Estimated by a model fitted to DFT

Re(0001)/BiOCl(001) (matlockite type) was studied in ML-predicted r2SCAN+rVV10 (remark: this method failed a lab check: a work of adhesion's change between two substrates), where its work of separation equals 0.5 J/m².
Within ML-predicted r2SCAN+rVV10, Ta(110) on Sr-ended SrHfO3(010) (orthorhombic perovskite structure) (remark: this method failed a lab check: a work of adhesion's change between two substrates) is found to have a work of separation of 1.5 J/m².
Cd(0001)/Si3N4(0001) (β-silicon nitride structure) was studied in ML-predicted r2SCAN+rVV10 (remark: this method failed its lab check), where its work of separation equals 0.9 J/m².
the CaZrO3(100) [Pnma]/Y2Si2O7(110) [C2/m] interface was studied in ML-predicted r2SCAN+rVV10, where its work of separation equals 1.4 J/m².
the Ge4As2Te7(0001) [R-3m]/Cs2SnCl6(111) [Fm-3m] interface was studied in ML-predicted r2SCAN+rVV10, where its work of separation equals 0.2 J/m².
Within ML-predicted r2SCAN+rVV10, the Bi(01-12) [R-3m]/Ta(110) [Im-3m] interface is found to have a work of separation of 2.6 J/m².
Within ML-predicted r2SCAN+rVV10, Fm-3m Mg2Si(110) on C2221 Y3TaO7(100) is found to have a work of separation of 1.5 J/m².
the Pt5Se4(001) [P21/c]/RhSi(111) [P213] interface was studied in ML-predicted r2SCAN+rVV10, where its work of separation equals 2 J/m².
the MgTe2(100) [Pa-3]/ZrO2(001) [P42/nmc] interface was studied in ML-predicted r2SCAN+rVV10, where its work of separation equals 0.7 J/m².
Within ML-predicted r2SCAN+rVV10, the BiGaO3(001) [Pcca]/MgTiO3(01-12) [R-3] interface is found to have a work of separation of 1.6 J/m².
the Zr3Ge(100) [P42/n]/ScNi2(100) [Fd-3m] interface was studied in ML-predicted r2SCAN+rVV10, where its work of separation equals 3.5 J/m².
Within ML-predicted r2SCAN+rVV10, the CuS(0001) [P63/mmc]/BiOF(001) [P4/nmm] interface (remark: this method failed a lab check: work of separation) is found to have a work of separation of 0.6 J/m².
Within ML-predicted r2SCAN+rVV10, the YMg(111) [Pm-3m]/Ru(10-11) [P63/mmc] interface is found to have a work of separation of 3.6 J/m².
Within ML-predicted r2SCAN+rVV10, the Bi2O2Te(101) [I4/mmm]/ScTaO4(110) [P2/c] interface is found to have a work of separation of 0.8 J/m².
Within ML-predicted r2SCAN+rVV10, the HfSi2(010) [Cmcm]/GaS(0001) [P63/mmc] interface (remark: this method failed a lab check: work of separation) is found to have a work of separation of 0.9 J/m².
the YPd3(100) [Pm-3m]/LiZnP(110) [F-43m] interface was studied in ML-predicted r2SCAN+rVV10 (remark: this method failed a lab check: work of separation), where its work of separation equals 2.2 J/m².
Within ML-predicted r2SCAN+rVV10, the Bi2Al4O9(001) [Pbam]/BiI3(01-12) [R-3] interface is found to have a work of separation of 0.6 J/m².
the Hf(10-11) [P63/mmc]/YMg(110) [Pm-3m] interface was studied in ML-predicted r2SCAN+rVV10, where its work of separation equals 2.6 J/m².
Within ML-predicted r2SCAN+rVV10, Co(0001)/MoSi2(101) (molybdenum disilicide type) (remark: this method has passed no lab check, and failed one on pairs that react) is found to have a work of separation of 4.2 J/m².
Cu3Au(111) on MoN-ended MoN(11−20) (δ-MoN structure) was studied in ML-predicted r2SCAN+rVV10 (remark: this method has passed no lab check, and failed one on pairs that react), where its work of separation equals 2.8 J/m².
Within ML-predicted r2SCAN+rVV10, the TaN(10-10) [P-62m]/ThP(100) [Fm-3m] interface is found to have a work of separation of 2.6 J/m².
Within ML-predicted r2SCAN+rVV10, the Cs2S(001) [Pnma]/FeAs2(010) [Pnnm] interface is found to have a work of separation of 0.4 J/m².
the TaSi2(10-11) [P6422]/TaGe2(10-11) [P6222] interface was studied in ML-predicted r2SCAN+rVV10, where its work of separation equals 3.9 J/m².
Within ML-predicted r2SCAN+rVV10, the Ni2In3(01-11) [P-3m1]/Pt2Si(112) [I4/mmm] interface is found to have a work of separation of 2.3 J/m².